# Properties predicted by machine learning for possibly hypothetical materials

ML-r2SCAN+rVV10 with HSE06 band edges run on Fm-3m KBr(110)/R-3m RbYS2(10-14) interface finished: valence band offset of KBr with respect to RbYS2 = -1.53 eV
ML-r2SCAN+rVV10 with HSE06 band edges run on R-3m RbYS2(11-20)/I-43d Th3Sb4(110) interface finished: valence band offset of RbYS2 with respect to Th3Sb4 = -2.13 eV
ML-r2SCAN+rVV10 with HSE06 band edges run on Fm-3m KF(100)/R-3m Bi2GeTe4(0001) interface finished: valence band offset of KF with respect to Bi2GeTe4 = -2.93 eV
ML-r2SCAN+rVV10 with HSE06 band edges run on C2/c Bi2Se3O10(100)/Fd-3m C(100) interface finished: valence band offset of Bi2Se3O10 with respect to C = -1.49 eV
ML-r2SCAN+rVV10 with HSE06 band edges run on P31c Ge3N4(10-10) on I-42d CuGaS2(103), fit 3 finished: valence band offset of Ge3N4 with respect to CuGaS2 = -0.97 eV
ML-r2SCAN+rVV10 with HSE06 band edges run on Pnma SrGd2O4(001)/P42/mnm SnO2(101) interface (remark: 4f levels left out) finished: valence band offset of SrGd2O4 with respect to SnO2 = 0.89 eV
ML-r2SCAN+rVV10 with HSE06 band edges run on F-43m InP(100) on F-43m LiZnP(110), fit 2 finished: valence band offset of InP with respect to LiZnP = -0.30 eV
ML-r2SCAN+rVV10 with HSE06 band edges run on P42/mnm MgF2(100)/C2/c BiVO4(11-1) interface finished: valence band offset of MgF2 with respect to BiVO4 = -3.77 eV
ML-r2SCAN+rVV10 with HSE06 band edges run on P-4m2 AlGaAs2(112) [zincblende (110)] on I-42d ZnGeP2(110) finished: valence band offset of AlGaAs2 with respect to ZnGeP2 = 0.09 eV
ML-r2SCAN+rVV10 with HSE06 band edges run on F-43m InAs(110)/P63/m Ca5P3O12F(11-20) interface finished: valence band offset of InAs with respect to Ca5P3O12F = 3.21 eV
ML-r2SCAN+rVV10 with HSE06 band edges run on R-3m NaErS2(10-14)/I4/m CsAgO(110) interface (remark: 4f levels left out) finished: valence band offset of NaErS2 with respect to CsAgO = 0.82 eV
ML-r2SCAN+rVV10 with HSE06 band edges run on P212121 KAs(001)/F-43m GaSb(111)A interface finished: valence band offset of KAs with respect to GaSb = -0.25 eV
ML-r2SCAN+rVV10 with HSE06 band edges run on F-43m GaP(110)/Cm AlGa3N4(010) [wurtzite (11-20)] interface finished: valence band offset of GaP with respect to AlGa3N4 = 1.31 eV
ML-r2SCAN+rVV10 with HSE06 band edges run on Fm-3m HfO2(111)/I-42d CuGaSe2(110) interface finished: valence band offset of HfO2 with respect to CuGaSe2 = -2.81 eV
ML-r2SCAN+rVV10 with HSE06 band edges run on P212121 BaSiO3(001) on Fm-3m NaBr(110) finished: valence band offset of BaSiO3 with respect to NaBr = -0.38 eV
ML-r2SCAN+rVV10 with HSE06 band edges run on Fd-3m ZnGa2O4(100)/Fm-3m CaF2(110) interface finished: valence band offset of ZnGa2O4 with respect to CaF2 = 1.67 eV
ML-r2SCAN+rVV10 with HSE06 band edges run on F-43m BP(110)/P63mc CdBr2(0001) [4H polytype] interface finished: valence band offset of BP with respect to CdBr2 = 1.88 eV
ML-r2SCAN+rVV10 with HSE06 band edges run on F-43m CdTe(110) on Fd-3m Si(100), fit 3 finished: valence band offset of CdTe with respect to Si = -0.53 eV
ML-r2SCAN+rVV10 with HSE06 band edges run on R-3c Al2O3(01-12)/R3m InGaZnO4(11-20) interface finished: valence band offset of Al2O3 with respect to InGaZnO4 = -0.70 eV
ML-r2SCAN+rVV10 with HSE06 band edges run on Pnma ThS2(100) on I-42m Ag2ZnSnS4(001) finished: valence band offset of ThS2 with respect to Ag2ZnSnS4 = -1.34 eV
ML-r2SCAN+rVV10 with HSE06 band edges run on Pm-3m K3OI(100)/P42/mnm MgF2(110) interface finished: valence band offset of K3OI with respect to MgF2 = 5.69 eV
ML-r2SCAN+rVV10 with HSE06 band edges run on P63mc GaN(11-20) on Fddd Sc2Se3(001) finished: valence band offset of GaN with respect to Sc2Se3 = -0.87 eV
ML-r2SCAN+rVV10 with HSE06 band edges run on I4/mmm Th2N2Te(101)/Cmcm CaPtO3(110) interface finished: valence band offset of Th2N2Te with respect to CaPtO3 = 0.90 eV
ML-r2SCAN+rVV10 with HSE06 band edges run on P-4m2 AlInAs2(112) [zincblende (110)]/P63mc AlN(10-10) interface finished: valence band offset of AlInAs2 with respect to AlN = 2.29 eV